Rough figures, taken from calculations and perturbed at random.

Note that the approximate DFT-HSE06 metastable E_CBM - E(-2/-3) for Al on Zr's site next to Ca on Zr's site in monoclinic ZrO2 (P21/c) is about 3.23 eV.
The table lists the approximate PBE0 E(+3/+2) - E_VBM for substitutional Ta on the Hf site complexed with substitutional N on the O site in polar orthorhombic HfO2 (Pca21, orthorhombic) as 1.4 eV.
The approximate PBE0 data give the E(0/-1) - E_VBM for an interstitial O atom complexed with substitutional C on the N site in β-Si3N4 as about 2.2 eV.
Result for substitutional Y on the Zr site complexed with substitutional F on the O site in ordered Hf0.5Zr0.5O2 (Pc, monoclinic, ordered alloy phase), approximate DFT-r2SCAN level, complex binding energy (F_O• + Y_Zr× -> (F_O–Y_Zr)•, positive = bound): 0.12 eV.
The approximate DFT-r2SCAN functional places the energy of segregation per defect for Mo Σ3(111) with substitutional S at the expanded GB site at about -2.65 eV.
As for Ga_Ge or Ga_Si at the Si0.5Ge0.5/Si(111) interface (impurity sheet density 1.95×10¹⁴ cm⁻²) (remark: the alloy is an ordered stand-in), the impurity segregation energy (interface minus bulk Si0.5Ge0.5) with approximate DFT-HSE06 comes out at about 0.03 eV.
According to approximate dielectric-dependent hybrid with spin–orbit coupling, the valence-band offset (β-Al0.75Ga1.25O3 minus β-Al0.25In0.25Ga1.5O3) for β-Ga1.25Al0.75O3/β-Al0.25In0.25Ga1.5O3 on a (001) β-Al0.5Ga1.5O3 substrate (remark: this method failed a lab check: barrier for holes) equals -0.13 eV.
The approximate DFT-HSE06 prediction for the complex binding energy (neutral pair from neutral constituents, positive = bound) of a Ca vacancy complexed with substitutional O on the F site in fluorite CaF2 (remark: the host may rearrange around O_F–v_Ca(-1); O_F–v_Ca can rearrange into a lower defect; the host may rearrange around v_Ca(0)) is about 0.86 eV.
[approximate DFT-r2SCAN] The relative solute energy in bulk Si0.5Ge0.5 (solute in bulk Si taken as zero) for Zn_Ge or Zn_Si at the Si0.5Ge0.5/Si(111) interface (impurity sheet density 1.95×10¹⁴ cm⁻²) (remark: the alloy is an ordered stand-in) is about -0.5 eV.
The approximate r2SCAN+rVV10 value of the work of separation for P6/mmm TiB2(0001) on P4/mbm YB4(100) is 2.8 J/m2.
Method: approximate r2SCAN+rVV10; property: work of separation; structure: a B2 ErMg (111)/InSe (0001) [P63/mmc] stack (remark: this method failed a lab check: work of separation); value: about 2.7 J/m2.
Entry for the Ru (0001)/diamond-structured C (001) interface (remark: this method failed its lab check): approximate r2SCAN+rVV10 work of separation = 3.74 J/m2.
In the case of an O vacancy complexed with substitutional C on the O site in α-Al2O3 (remark: C_O–v_O(+4) may not be converged), the complex binding energy (C_O•• + V_O•• -> (C_O–V_O)••••, positive = bound) from approximate PBE0 is -0.09 eV.
Approximate DFT-HSE06 puts the complex binding energy (neutral pair from neutral constituents, positive = bound) for substitutional Sc on the Si site complexed with substitutional F on the C site in 4H-SiC (P63mc, hexagonal) at 4.30 eV.
The approximate DFT-HSE06 prediction for the complex binding energy (neutral pair from neutral constituents, positive = bound) of an O vacancy complexed with substitutional Al on the Sc site in cubic Sc2O3 is 0.0 eV.
